Estimates, from a fitted model

For each compound: ML-estimated band gap E_g [electron-volts]; ML-estimated volume per atom [Å³ per atom]; ML-estimated heat of formation [eV/atom]; ML-estimated Vickers hardness [GPa]
Sb2PI2 | 1.18 33.8 -0.11 1.3
C2MnN2O2 | 4.59 13.02 -0.76 2.7
CsHf0.43W1.57O6 (Fd-3m, No. 227) | 3.53 15.61 -2.53 5.1
PbTe0.55Se0.35S0.095As0.005 | 0.31 30.8 -0.41 0.47
GeMg3S4Te8Zn7 | 1.74 26.5 -0.76 2.2
AgBaLaSe3 (Pnma, No. 62) | 2.24 28.3 -1.80 1.8
EuLi2S4Te | 1.46 21.2 -1.24 2.1
FeCl1.92I0.08 | 3.82 22.6 -1.15 1.2